Surrogate-model predictions

compound  case  theory  E_bind (Cd_Sn^0 + H_i^1+ ⇌ (Cd_Sn–H_i)^1+, positive = bound) [eV]
rutile SnO2  Cd-H pair (Cd_Sn–H_i)  surrogate HSE06  0.64